Estimated by a model fitted to DFT

Compound  Space group  System  Theory  Remark  Result
baddeleyite-type HfO2  -  lithium on the hafnium site paired with niobium in place of one hafnium atom  estimated HSE06  shallow levels aren't counted  energy of the -3/-4 transition above the valence band top 5.29 eV
hafnon (HfSiO4)  -  Mo_Hf substitutional defect and As substituting for Si side by side  ML-HSE06  shallow levels aren't counted  transition level above valence band (-2/-3) 6.55 eV
alpha-Al2O3  R-3c  C on O's site next to Sn on Al's site  ML-estimated HSE06  shallow levels aren't counted  +5/+4 thermodynamic level (from VBM) 1.11 eV
α-quartz SiO2  -  one Cr atom in an interstitial position in the first coordination shell of N at a site normally held by O  estimated HSE06  shallow levels aren't counted  0/-1 charge-state transition energy above the VBM 6.32 eV
2H-MoS2  -  Re on the Mo sublattice as a nearest neighbour of B occupying one Mo site  ML-estimated HSE06  shallow levels aren't counted  -1/-2 charge-state transition energy above the VBM 0.97 eV
wurtzite ZnO  -  interstitial cobalt beside a magnesium atom occupying a zinc site  estimated HSE06  shallow levels aren't counted  location of ε(+3/+2) above the valence band edge 0.19 eV
zinc-blende AlAs  F-43m  La occupying one Al site in the first coordination shell of Re substituting for Al  ML-HSE06  shallow levels aren't counted  +1/0 level relative to the VBM 1.02 eV
rhombohedral perovskite LaAlO3  -  complex of interstitial Cr and a single C interstitial at nearest-neighbour separation  ML-estimated HSE06  shallow levels aren't counted  transition level above valence band (0/-1) 4.16 eV
wurtzite BeO  P63mc  rhenium atom occupying a beryllium site next to a nickel atom at an interstitial site  ML-predicted HSE06  shallow levels aren't counted  thermodynamic charge transition level (+4/+3) from the valence band 1.55 eV
bixbyite Y2O3  -  Zr_Y-Co_i pair  surrogate HSE06  shallow levels aren't counted  transition level above valence band (+3/+2) 2.04 eV
periclase (MgO)  -  Sr on the Mg site beside an Ag atom occupying a Mg site  ML-estimated HSE06  shallow levels aren't counted  (0/-1) level measured from the valence band maximum 2.32 eV
zinc-blende InP  -  manganese at an indium site beside barium replacing an indium atom  estimated HSE06  shallow levels aren't counted  -1/-2 thermodynamic level (from VBM) 0.91 eV
β-Ga2O3  -  first-neighbour pair formed by substitutional Sr on the Ga site and a vacant Ga site  ML-estimated HSE06  shallow levels aren't counted  transition level for -1/-2 relative to the VBM 2.21 eV
rutile SnO2  P42/mnm  vacant Sn site beside a W_Sn substitution  ML-HSE06  shallow levels aren't counted  energy of the +2/+1 transition above the valence band top 0.72 eV
wurtzite AlN  -  nearest-neighbour pair of the Mg-on-Al substitution and Sn occupying one Al site  ML-predicted HSE06  shallow levels aren't counted  thermodynamic charge transition level (+1/0) from the valence band 0.23 eV
baddeleyite (ZrO2)  -  Ba_Zr substitution next to a C atom at an interstitial site  ML-predicted HSE06  shallow levels aren't counted  thermodynamic +4/+2 level above the valence band 0.69 eV
β-Si3N4  -  extra Mn atom between lattice sites with substitutional C on the Si site as its nearest neighbour  ML-predicted HSE06  shallow levels aren't counted  +3/+2 ionization level above the VBM 0.11 eV
orthorhombic Si2N2O  -  nearest-neighbor pair of Fe on the Si site and a F atom occupying a N site  ML-HSE06  shallow levels aren't counted  transition level above valence band (0/-1) 4.15 eV
zircon-type ZrSiO4  -  Sr substituting for Zr beside Fe in place of one Si atom  estimated HSE06  shallow levels aren't counted  position of the +1/0 level above the VBM 0.75 eV
zinc-blende GaAs  F-43m  Li on Ga's site next to a vacancy of Ga  ML-estimated HSE06  shallow levels aren't counted  -3/-4 level, VBM-referenced 1.09 eV
h-BN  P63/mmc  Be_B-Hf_B complex  ML-estimated HSE06  shallow levels aren't counted  +1/0 charge-state transition energy above the VBM 0.38 eV
Hf0.5Zr0.5O2 in hafnia's polar orthorhombic form, with Hf and Zr in alternate (001) planes  -  nearest-neighbor pair of Te replacing an O atom and Ga at a Zr site  ML-HSE06  shallow levels aren't counted  +1/-1 level, VBM-referenced 2.27 eV
zinc-blende ZnS  F-43m  one S atom in an interstitial position as a nearest neighbour of F on the S sublattice  ML-estimated HSE06  shallow levels aren't counted  ε(0/-1) referenced to the valence band edge 2.25 eV
InGaZnO4  P2/m  Ca_Ga-Sb_Zn pair, an ordered alloy  surrogate HSE06  shallow levels aren't counted  ε(+1/0) − E_V 2.42 eV